Rough figures, taken from calculations and perturbed at random

compound & symmetry & system & functional & binding energy with the Fermi level at the host's own trapped hole's level [eV] \\
\hline
monoclinic HfO2 & P21/c & complex of one O atom in an interstitial position and a single Nb atom replacing Hf at nearest-neighbour separation & approximate HSE06 & -1.29 \\